Machine-learning estimates for real and hypothetical materials:

With ML-r2SCAN+rVV10 with HSE06 band edges, we obtain for orthorhombic ZnSiN2(100)/monoclinic In2Ge2O7(010) a valence-band offset (ZnSiN2 minus In2Ge2O7) of 1.81 eV.

Calculations on I41/amd LuPO4(110) on P-3m1 La2O3(01-11) with ML-r2SCAN+rVV10 with HSE06 band edges yield a valence-band offset (LuPO4 minus La2O3) of -1.80 eV.

Calculations on loellingite FeAs2(101)/cubic InP(111)B with ML-r2SCAN+rVV10 with HSE06 band edges yield a valence-band offset (FeAs2 minus InP) of 0.22 eV.

With ML-r2SCAN+rVV10 with HSE06 band edges, we obtain for orthorhombic MgB7(001)/orthorhombic Zn2SnO4(101) [spinel (111)] a valence-band offset (MgB7 minus Zn2SnO4) of 2.32 eV.